compound  symmetry  method  vib. free energy (298 K) [meV atom⁻¹]
Ba2 Be2 Sb3  C2/m  ML-r2SCAN+rVV10  -32
Co2 Pr1 Zn2  I4/mmm  ML-DFT (r2SCAN)  -33
Ba4 F10 Mg1  I4/m  ML-DFT (r2SCAN)  -11
USiO3  P21/c  ML-DFT (r2SCAN)  45
O6 Po1 Ti2  C2/c  ML-DFT (r2SCAN)  39
F1 O1 Sc1  P4_12_12  ML-DFT (r2SCAN)  40
Cu4 In4 Pd1 S12 Zn3  P-1  ML-r2SCAN+rVV10  -16
Er1 Na1 Se2  R-3m  ML-DFT (r2SCAN)  -39